A fitted model's guesses for possibly hypothetical materials (not calculations).

[ML-r²SCAN+rVV10] Sb in R-3m, dilute Ga solute: heat of solution from its element = 0.24 eV